Surrogate-model predictions for known or invented materials.

Task: estimate the ML-DFT (r2SCAN) result for CuAg7Zn4 in P-1.
Answer: ω_p 7.58 eV

Q: What does ML-DFT (r2SCAN) give for LaSi3Ni3Ir in Fmmm?
A: The ω_p is 3.59 eV.

Task: estimate the ML-DFT (r2SCAN) result for Pt2InSc in P63/mmc.
Answer: ω_p 4.91 eV

Q: What does ML-DFT (r2SCAN) give for Fe2GaV in No. 123?
A: The ω_p is 2.63 eV.

Task: estimate the ML-DFT (r2SCAN) result for AsPdSr in No. 194.
Answer: ω_p 4.73 eV

Task: estimate the ML-r2SCAN+rVV10 result for IrPtSr4 in No. 15.
Answer: ω_p 2.35 eV

Q: What does ML-r2SCAN+rVV10 give for Ce2AuS4 in C2/m?
A: The ω_p is 0.74 eV.

Q: What does ML-DFT (r2SCAN) give for TiGaNiRh in Pmmm?
A: The ω_p is 3.34 eV.

Q: What does ML-DFT (r2SCAN) give for Fe2LaPd3Pt18 in No. 160?
A: The ω_p is 3.50 eV.

Q: What does ML-r2SCAN+rVV10 give for Pb6Sb2Te3Se in Cmmm?
A: The ω_p is 1.76 eV.

Task: estimate the ML-DFT (r2SCAN) result for FeGe2InY2 in No. 115.
Answer: ω_p 2.03 eV

Q: What does ML-r2SCAN+rVV10 give for GaRa2Se4 in No. 122?
A: The ω_p is 1.59 eV.

Q: What does ML-DFT (r2SCAN) give for Al3Ni3Ti4Zn4 in No. 12?
A: The ω_p is 2.29 eV.

Q: What does ML-r2SCAN+rVV10 give for Mg2Ta6Au3 in Pca21?
A: The ω_p is 2.97 eV.

Q: What does ML-DFT (r2SCAN) give for Y2Ni4Ge3P in P4mm?
A: The ω_p is 4.64 eV.

Q: What does ML-r2SCAN+rVV10 give for Ba8Lu6MgSrTe16 in No. 166?
A: The ω_p is 2.71 eV.